ML-r²SCAN+rVV10 with HSE06 band edges gives I-42d AgGaTe$_{2}$ (110) contacted by P-3m1 Ni$_{2}$In$_{3}$ (01-11) (remark: this method failed a lab check) a φ$_{Bn}$ of 0.51 eV. ML-HSE06 + SOC gives In$_{0.75}$Al$_{0.25}$As/In$_{0.5}$Ga$_{0.5}$As$_{0.3125}$Sb$_{0.6875}$ on a (001) InAs substrate (remark: this method failed a lab check) a conduction band step from In$_{0.75}$Al$_{0.25}$As to In$_{0.5}$Ga$_{0.5}$As$_{0.3125}$Sb$_{0.6875}$ of 0.18 eV. ML-r²SCAN+rVV10 predicts that AuRa$_{2}$O$_{3}$ (Immm) has a predicted bandgap of 0.09 eV. ML-r²SCAN predicts that NaSbF$_{4}$ (P2$_{1}$3) has a formation energy of -2.67 eV per atom.